Learned estimates of DFT results for possibly hypothetical materials

With ML-DFT (r2SCAN), we obtain for orthorhombic Y2TiReB8 (Pmc21, orthorhombic) a shear elastic modulus of 201 GPa.
With ML-r2SCAN on a learned potential's paths, we obtain for vacancy-mediated N self-diffusion in hexagonal YN2 (P6/mmm, hexagonal) (path: the easiest) an activation barrier for hopping of 1.11 eV.
With ML-DFT (r2SCAN), we obtain for tetragonal LaNi2Zn4 (I4/mmm, tetragonal) an estimated VBM–CBM gap of 0.00 eV.
With ML-DFT (r2SCAN), we obtain for the (10-11) surface of Ba8Mn14Nb7AgAu10 (P3) a work function Φ of 2.92 eV.
With ML-DFT (r2SCAN), we obtain for orthorhombic barium yttrium niobate (Ba2YNbO6) (Fdd2, orthorhombic) a static k value of 37.5.
With ML-r2SCAN+rVV10 with HSE06 band edges, we obtain for a Ba2Nb5O9(001) contact to Ca4Sb2O(001) (remark: this method failed a lab check) an E_c − E_F at the interface of 1.01 eV.
Calculations on rhombohedral LiSmSe2 (R-3m, rhombohedral) with ML-hybrid DFT (HSE06) yield an optical dielectric constant of 6.08.
With ML-r2SCAN+rVV10, we obtain for orthorhombic Tl3Si26Ni2Bi2B2 (Imm2, orthorhombic) an estimated VBM–CBM gap of 0.00 eV.
With ML-DFT (r2SCAN), we obtain for the (110) surface of NbBi2 (Pnnm) a surface energy γ of 0.74 J/m2.
Calculations on RuAl(110) on ZnO(11−20) (wurtzite structure) with ML-r2SCAN+rVV10 with HSE06 band edges yield an E_c − E_F at the interface of -0.04 eV.
With an ML model of a dielectric-dependent hybrid + SOC, we obtain for the β-Al0.5In0.25Ga1.25O3–β-AlxIn1−xGaO3 (x = 0.75) heterointerface, pseudomorphic on β-Al0.5Ga1.5O3(−201) (remark: this method failed a lab check) a valence band lineup (β-Al0.5In0.25Ga1.25O3 measured from β-Al0.75In0.25GaO3) of 0.11 eV.
Calculations on monoclinic Cs3K2SnTe4S2 (P21/m, monoclinic) with ML-r2SCAN+rVV10 yield an electron effective mass of 0.76 m_e.
With ML-DFT (r2SCAN), we obtain for triclinic Nd(NO3)3·6H2O (P-1, triclinic) a static k value of 5.45.
With ML-DFT (r2SCAN), we obtain for a-Ge-Se-Sb (39 at.% Se and 14 at.% Sb, balance Ge) (remark: a learned potential made the glass) a static dielectric constant ε_0 of 23.5.
Calculations on rhombohedral Ba6Mn5O15 (R32, rhombohedral) with ML-r2SCAN+U yield a shear elastic modulus of 50 GPa.
Calculations on amorphous Ge31Sb15S25Se29 with ML-r2SCAN with HSE06's shift (remark: a learned potential made the glass; this method failed a lab check) yield an estimated Tauc bandgap E_g of 1.14 eV.